## TiPt8/Si(111), with B segregation
ML-r²SCAN results
interface energy per unit area: -1.16 J m⁻²

## LaPt5/InP(100)
ML-r²SCAN results
interface energy per unit area: 0.10 J m⁻²

## GdSi/c-BN(001)
ML-r²SCAN results
interface energy per unit area: 3.20 J m⁻²

## PdGa/β-Ga2O3(001)
ML-r²SCAN results
interface energy per unit area: 1.52 J m⁻²